formula  space group  method  bulk over shear modulus
F1 N1 Ra1 Sr1  R3m  ML-r2SCAN  2.4
Ca9Cu6Sn5Sb2Ru  P4/mmm  ML-r2SCAN+rVV10  1.7
As6 Ba1 Se12 Sn6 Zn2  C2/c  ML-r2SCAN+rVV10  1.9
ordered Ba0.5Sr0.5Cu2Si  P-6m2  ML-r2SCAN  2.1
Mg1 Pt7 Si2  I4/mmm  ML-r2SCAN  2.9
Al1 F6 Li3  C2/m  ML-r2SCAN  1.8
La2GaRu2  Immm  ML-r2SCAN  4.4
Nd3Nb2Fe12Co3Sb40  P3m1  ML-r2SCAN  1.3
Ba2 La3 Po6  C2/m  ML-r2SCAN+rVV10  1.9
Ga2 Ir3 Os1  P4/mmm  ML-r2SCAN  2.3
Sn3 Tb5 Ti1  P6_3/mcm  ML-r2SCAN  1.7
ordered Ta3.2Nb0.8V3W  P6_3/m  ML-r2SCAN  3.1
Mg2 N2 Ni1  C2/m  ML-r2SCAN  2.1
Co5 Ge7 Hf1 Si1  Pmc2_1  ML-r2SCAN  1.8
Al12 Co1 Cr1  Amm2  ML-r2SCAN  1.6
Ag5 Lu3 Sb4 Sc3 Zn1  P-4m2  ML-r2SCAN  2.4